compound, functional, remark, electron barrier [eV]
monolayer SnS2 on AuAl2(111), ML-r2SCAN+rVV10 with HSE06 band edges, this method failed a lab check, 0.4
TaN (110)/monolayer α-In₂Se₃ (tetrahedral In down) contact, ML-r2SCAN+rVV10 with HSE06 band edges, this method failed a lab check, 0.5
TaN (100)/monolayer SnO contact, ML-r2SCAN+rVV10 with HSE06 band edges, this method failed a lab check, 1.5
Sb (011̄2)/monolayer ZrSe₃ contact, ML-r2SCAN+rVV10 with HSE06 band edges, this method failed a lab check, 0.4